Values estimated by a neural network for known or invented materials.

Formula, Space group, Theory, First-order pressure coefficient of the electronic gap [meV/GPa]
Lu1 O8 Ta2 Y1, "I-4m2, #119", ML-r2SCAN, 0
C10H9N3O2, "P-1, #2", ML-r2SCAN+rVV10, -105